# Properties predicted by machine learning

At the ML-r²SCAN level, amorphous Al62Y38 oxynitride with 9% N (remark: a learned potential made the glass) shows a predicted gap with tail states of 3.58 eV. At the ML-r²SCAN level, the (100) SrTiGeO₅ surface (space group C2/c) shows an ionization potential of 6.61 eV. At the ML-r²SCAN+rVV10 level, Mg₈ZnHg₇S₁₆ (space group P4̄m2) (temperature: 300) shows a mean lattice thermal conductivity with one isotope of each element at 300 K by the Boltzmann equation in r2SCAN of 1.30 W/(m K). According to ML-r²SCAN, a neutral Pt vacancy in Pt5AgP (space group P4/mmm) (Pt-rich) has a formation energy of 0.61 eV. At the ML-HSE level, Zn₅B₅GaSnTe₁₆ (space group P1) shows a predicted band gap of 1.01 eV. According to ML-r²SCAN, HfCu5Zn4 (space group P4/mmm) has a plasma frequency of 6.78 eV. At the ML-r²SCAN with HSE06 band edges level, ZrRu on ZnO(000-1) (remark: this method failed a lab check) shows an electron barrier of 0.19 eV. According to ML-r²SCAN+U+rVV10, CoCrRuO₆ (space group P2₁2₁2) has a formation energy of -1.41 eV/atom.